Task: estimate the ML-r2SCAN meta-GGA result for amorphous Ta-Si-Mg-O-N (cation ratio Ta:Si:Mg = 53:37:10, N/(N+O) = 0.4) (remark: a learned potential made the glass).
Answer: formation energy per atom (ΔEf) -2.09 eV/atom

Task: estimate the ML-r2SCAN+D3 result for amorphous Ge–As–Te (4 at.% Ge, 22 at.% As and 74 at.% Te) (remark: a learned potential made the glass).
Answer: formation energy per atom (ΔEf) 0.12 eV/atom

Task: estimate the ML-r2SCAN meta-GGA result for amorphous As72Ta16Ti12 oxide (remark: a learned potential made the glass).
Answer: formation energy per atom (ΔEf) -2.16 eV/atom

Q: What does ML-r2SCAN meta-GGA give for amorphous ScGeOx (Sc:Ge = 70:30) (remark: a learned potential made the glass)?
A: The formation energy per atom (ΔEf) is -3.08 eV/atom.

Task: estimate the ML-r2SCAN+D3 result for amorphous Ga–As–Te–Se (6 at.% Ga, 41 at.% As, 36 at.% Te and 17 at.% Se) (remark: a learned potential made the glass).
Answer: formation energy per atom (ΔEf) 0.01 eV/atom

Q: What does ML-r2SCAN meta-GGA give for amorphous Si-Ta-Y-O-N (cation ratio Si:Ta:Y = 59:36:5, N/(N+O) = 0.11) (remark: a learned potential made the glass)?
A: The formation energy per atom (ΔEf) is -2.72 eV/atom.

Task: estimate the ML-r2SCAN meta-GGA result for amorphous SiMgTaTiOx (Si:Mg:Ta:Ti = 73:14:8:5) (remark: a learned potential made the glass).
Answer: formation energy per atom (ΔEf) -2.92 eV/atom

Task: estimate the ML-r2SCAN+D3 result for amorphous Si–Sb–Te (35 at.% Si, 12 at.% Sb and 53 at.% Te) (remark: a learned potential made the glass).
Answer: formation energy per atom (ΔEf) 0.03 eV/atom